Surrogate-model predictions

YNi₂(111) (Fd3̄m)/PrH₂(111) (Fm3̄m) stack / surrogate r2SCAN+rVV10 / work of separation 1.96 J/m²
Fe₃Al(110) (Fm3̄m)/Ta₂C(0001) (P3̄m1) stack / surrogate r2SCAN+rVV10 / work of separation 4.8 J/m²
P63/m Nb3Te4(10-10) on Fm-3m Pb(100) / surrogate r2SCAN+rVV10 / work of separation 1.03 J/m²
AlB₂(101̄2) (P6/mmm)/Pt₂Si(101) (I4/mmm) stack / surrogate r2SCAN+rVV10 / work of separation 2.63 J/m²